At the ML-r2SCAN level, the (010) surface of Lu4GaN5 in Cmc21 shows an ionisation energy of 3.81 eV.
At the ML-r²SCAN+rVV10 level, a (332)-oriented tetragonal Ga4Al5As9 surface in I-4m2 shows an ionisation energy of 5.44 eV.